compound & symmetry & system & theory & remark & result \\
\hline
(GeO$_2$)$_{0.83}$(In$_2$O$_3$)$_{0.17}$ glass & - & - & ML-r²SCAN+rVV10 & a learned potential made the glass & ρ 4.9 g/cm3 \\
HfCrCo & Pnma & - & ML-DFT (r2SCAN) & - & ħω_p 2.2 eV \\
thorium & P6/mmm & dilute limit of Ag doping & ML-DFT (r2SCAN) & - & E$_{sol}$ relative to the pure solute element 0.2 eV \\
Ge$_{14}$Se$_{20}$S$_{66}$ glass & - & - & ML-r²SCAN+D3 & a learned potential made the glass & ΔE$_f$ -0.1 eV/atom \\